Formula & Symmetry & System & Method & Total energy change on exchanging the positions of two nearby atoms [eV] \\
\hline
Pt2Al3 & P63/mmc & Pt and Al on each other's sites, charge: 0 & ML-r2SCAN & 2.7 \\